- Cl4LiPtRb in No. 47: ML-r2SCAN with spin–orbit coupling k-linear conduction-band spin-splitting coefficient 0.0000 eV Å
- Au8CuGe5Sc in No. 156: ML-DFT (r2SCAN) ρλ along the worst axis 21.3 ×10⁻¹⁶ Ω m²